# Approximate values from a learned model for real and hypothetical materials

formula	symmetry	functional	result
In7S	Fm-3m	ML-r²SCAN	Drude plasma energy ħΩ_p 5.70 eV
CeFe3B	P4mm	ML-r²SCAN	Drude plasma energy ħΩ_p 2.42 eV
Mo2Rh3N4	P21/c	ML-r²SCAN	Drude plasma energy ħΩ_p 3.04 eV
PrGe2As2	I4/mmm	ML-r²SCAN	Drude plasma energy ħΩ_p 5.13 eV
Zr2Fe12Co5	R-3m	ML-r²SCAN	Drude plasma energy ħΩ_p 3.41 eV
MgIn5	P4/mmm	ML-r²SCAN	Drude plasma energy ħΩ_p 8.73 eV
CrMn2Si	P4/mmm	ML-r²SCAN	Drude plasma energy ħΩ_p 3.77 eV
La19Zn10In6Sn15	R3	ML-r²SCAN	Drude plasma energy ħΩ_p 1.37 eV
BaYZn4	P6/mmm	ML-r²SCAN	Drude plasma energy ħΩ_p 3.68 eV
BaPd4Ag2	I4/mmm	ML-r²SCAN	Drude plasma energy ħΩ_p 3.59 eV
La3Y3Tm8Ag4Pd4	Pnma	ML-r²SCAN	Drude plasma energy ħΩ_p 1.68 eV
VW2Si6	C222	ML-r²SCAN	Drude plasma energy ħΩ_p 2.50 eV
Hf3NiGa3Ge2	P-62m	ML-r²SCAN	Drude plasma energy ħΩ_p 3.20 eV
Ga3CuRh6W2	R-3m	ML-r²SCAN	Drude plasma energy ħΩ_p 3.68 eV
ThCu2Si2	P-62m	ML-r²SCAN	Drude plasma energy ħΩ_p 2.56 eV
WNb2C2	Immm	ML-r²SCAN	Drude plasma energy ħΩ_p 5.33 eV
La14Te11AsAu10	R-3m	ML-r²SCAN+rVV10, from the Fermi surface	average unscreened plasma frequency 1.97 eV
V6SiSb	Pm-3	ML-r²SCAN	Drude plasma energy ħΩ_p 3.00 eV
Sr2YHfO6	P21/c	ML-r²SCAN	Drude plasma energy ħΩ_p 0.96 eV
Sc3LaO	I4/mcm	ML-r²SCAN	Drude plasma energy ħΩ_p 2.35 eV
TiRhGa2	P4/mmm	ML-r²SCAN	Drude plasma energy ħΩ_p 4.48 eV
Ba3LaNb4O12	Im-3m	ML-r²SCAN+U	Drude plasma energy ħΩ_p 4.05 eV
Y11Ni4In9	Cmmm	ML-r²SCAN	Drude plasma energy ħΩ_p 2.71 eV
Ti6Mo3Os	P21/m	ML-r²SCAN	Drude plasma energy ħΩ_p 3.04 eV
Ba2Ga5PdO7	Amm2	ML-r²SCAN	Drude plasma energy ħΩ_p 1.44 eV
Ca2RhGeSi2	Ibam	ML-r²SCAN	Drude plasma energy ħΩ_p 3.13 eV
FePd6Zn5	Cmmm	ML-r²SCAN	Drude plasma energy ħΩ_p 4.32 eV
ErIr3Zn2	Imma	ML-r²SCAN	Drude plasma energy ħΩ_p 4.22 eV
Ti4CoIr	Cmmm	ML-r²SCAN	Drude plasma energy ħΩ_p 3.49 eV
Y3Mg2Pt3Ag	Amm2	ML-r²SCAN	Drude plasma energy ħΩ_p 3.74 eV
Ca3YHf2As6	C2/m	ML-r²SCAN	Drude plasma energy ħΩ_p 2.71 eV
Mg3Zr3ScPt4	P63/mmc	ML-r²SCAN	Drude plasma energy ħΩ_p 2.54 eV